Calculated results with some random noise added

When the (La(Hf) + W(Hf)) complex in m-hafnia is calculated with approximate DFT-HSE06, the E_bind for neutral pair from neutral constituents (isolated defects minus complex) is 3.24 eV. When the (Ta(Zr) + Y(Zr)) complex in monoclinic zirconium dioxide in P21/c, No. 14 is calculated with approximate DFT-HSE06, the E_bind for (Ta(Zr)–Y(Zr))× formed from Ta(Zr)• + Y(Zr)′ (isolated defects minus complex) is 0.49 eV. When the (Al(Si) + O(i)) complex in 4H-silicon carbide is calculated with approximate DFT-HSE06, the E_bind for (Al(Si)–O(i))′′′ formed from Al(Si)′ + O(i)′′ (isolated defects minus complex) is -0.26 eV. When N on O's site next to S on O's site in wurtzite ZnO in P63mc is calculated with approximate DFT-HSE06 (remark: N_O–S_O can rearrange into a lower defect), the E_bind for (N(O)–S(O))′ formed from N(O)′ + S(O)× (isolated defects minus complex) is 0.08 eV. When Mg on Si's site next to interstitial Li in α-quartz SiO2 in P3221 is calculated with approximate DFT-HSE06, the E_bind for (Mg(Si)–Li(i))′ formed from Mg(Si)′′ + Li(i)• (isolated defects minus complex) is 2.69 eV. We ran approximate DFT-HSE06 on the (Be(Ga) + In(Ga)) complex in β-gallium(III) oxide and found that its E_bind for Fermi level in the middle of the gap (isolated defects minus complex) is 0.49 eV.